Neural-network predictions for materials that may not exist.

DySBr (space group P21/c), at 300 K by ML-r2SCAN → phonon frequency at which cumulative κ_lat reaches 90% of the total 204 cm-1
AlRh5Cu2 (space group I4/mmm) by ML-r2SCAN → bandwidth of hyperbolic dispersion 0.00 eV
AsLa3S6 (space group R-3), at 300 K by ML-r2SCAN → lattice thermal conductivity at a grain size of 100 nm 1.2 W/(m K)
C18H19NO (space group P-1) by ML-r2SCAN+rVV10 → effective hole mass for density of states calculations 9 m0
Be3Rb2S4 (space group Ibam) by ML-r2SCAN → predicted smallest direct band-gap energy E_g,dir 4.0 eV
BaGaLaLiS5 (space group C2/c) by ML-r2SCAN+rVV10 and PBEsol+U → vibrational frequency with the highest IR intensity 292 cm-1
cubic ZnTe(100)/trigonal La2O3(0001) interface, coincidence cell 2 by ML-r2SCAN+rVV10 with HSE06 band edges → conduction band offset ΔE_c (positive if lower in La2O3) -1.1 eV
Cl9Fr3I6PbZr (space group P-31c) by ML-r2SCAN+rVV10 → energy separation ΔE to the next valence band 0.03 eV
Ba2Sr3CaS6 (space group C2/m) by ML-HSE06 → double refraction 0.00
BeHgS2 (space group Pna2_1) by ML-r2SCAN shifted to the HSE06 gap → predicted E_onset − E_g 0.09 eV
Au2Mg6Pt (space group Immm) by ML-r2SCAN → DOS at E_F 0.35 per eV per atom
SrScCu2In2 (space group P-3m1) by ML-r2SCAN → A_U 0.8